Rough figures, taken from calculations and perturbed at random

Formula & Case & Functional & Binding energy (positive if they attract) (C_O(+2) + Sc_Zr(-1) → C_O–Sc_Zr(+1)) [eV] \\
\hline
monoclinic ZrO2 & C_O-Sc_Zr pair & approximate HSE06 & 0.89 \\